Surrogate-model predictions

Crystal & Case & Theory & Migration barrier [eV] \\
\hline
monoclinic ZrO2 & +1 state of interstitial Co & ML-estimated HSE06 & 2.78 \\